| Compound | Symmetry | Theory | Result |
|---|---|---|---|
| MgO6ScYZr | R3 | ML-r2SCAN | hole effective mass mp* 4.0 mₑ |
| Bi6Se16Ti5Zr5 | Pm | ML-r2SCAN+rVV10 | estimated Eg 0.00 eV |